{"compound": "tetragonal hafnium chromium silicide (HfCrSi)", "space_group": "P4/nmm, tetragonal", "method": "ML-r2SCAN", "predicted bandgap energy [eV]": 0.00}
{"compound": "Sb8Ge", "space_group": "I4/mmm", "method": "ML-r2SCAN", "predicted bandgap energy [eV]": 0.00}
{"compound": "Ge2Sb2S2Se3", "space_group": "P-3m1", "method": "ML-vdW-DF3-opt2", "predicted bandgap energy [eV]": 0.00}
{"compound": "orthorhombic Ca4InCu2Ni4 intermetallic", "space_group": "Cmce, orthorhombic", "method": "ML-r2SCAN+rVV10", "predicted bandgap energy [eV]": 0.00}
{"compound": "orthorhombic K2MgGeS4", "space_group": "Fddd, orthorhombic", "method": "ML-r2SCAN+rVV10", "predicted bandgap energy [eV]": 3.13}
{"compound": "monoclinic Ba5Sb5As2", "space_group": "C2/m, monoclinic", "method": "ML-r2SCAN+rVV10", "predicted bandgap energy [eV]": 0.00}
{"compound": "monoclinic scandium cobalt vanadium nitride (Sc2CoVN4)", "space_group": "P21/c, monoclinic", "method": "ML-r2SCAN", "predicted bandgap energy [eV]": 0.00}
{"compound": "Li2SrGeS4", "space_group": "P-4", "method": "ML-r2SCAN", "predicted bandgap energy [eV]": 2.81}